At the ML-HSE06 level, a vacant Si site (Va_Si) in Ce1 O8 Si3 [C2/m] (remark: further charges may be stable) shows a (−1/0) acceptor level above the valence band of 1.87 eV.
At the ML-r²SCAN level, a-Ge0.61Se0.28Al0.11 (remark: a learned potential made the glass) shows an ε_s of 18.8.
At the ML-r²SCAN+rVV10 with HSE06 band edges level, R-3m GeSb2Te4(0001) covered by Pbcm CaNb2O4(010) shows a valence band discontinuity ΔE_v (positive if higher in CaNb2O4) of 0.36 eV.
At the ML-HSE06 level, O5 Rb1 Sr2 Ta1 [Immm] shows a predicted band-gap energy of 4.98 eV.
At the ML-r²SCAN level, a-Al2O3 covered by largely disordered RuTi, interfacial oxygen 4.5 nm⁻² (remark: a learned potential made the glass; this method failed a lab check) shows a WF_eff of 4.23 eV.
According to ML-r²SCAN+rVV10 with HSE06 band edges, Br on S's site in SbPS4 [P-1] (in the growth that favours it most) (remark: further charges may be stable) has a defect formation energy at mid-gap of 1.03 eV.
At the ML-HSE06 level, Cs1 O12 Sb3 Te2(0001) surface [P-3m1] (from the bulk band edges) shows a valence band maximum below the vacuum level of 5.87 eV.
At the ML-HSEsol level, ZnCd3 [Cmcm] shows an enthalpy of formation of 0.03 eV per atom.
According to ML-r²SCAN with HSE06 band edges, a substitutional Al impurity at the Zn site (Al_Zn) in Mg1 S1 Se1 Zn1 [P3m1] (at the defect's most favorable μ limit) (remark: further charges may be stable) has a defect formation energy at mid-gap of -0.55 eV.
According to ML-r²SCAN with HSE06's shift, a-Sb0.57Se0.27Ge0.16 (remark: a learned potential made the glass; this method failed a lab check) has a predicted Tauc-plot optical bandgap of 0.28 eV.
According to ML-r²SCAN+U, TlAlTiGeO6 [I41/a] has an enthalpy of formation of -2.51 eV per atom.
According to ML-r²SCAN, Ba6 Ca8 La3 Sn2 Ti4 [P21/m] has a Drude plasma energy ħΩ_p of 1.02 eV.